Machine-learning estimates, not calculations

monoclinic HfO2 (space group P21/c), Lu on Hf's site next to Na on Hf's site
functional: estimated HSE06 hybrid DFT
remark: shallow levels aren't counted
transition level (−2/−4) above Ev: 2.02 eV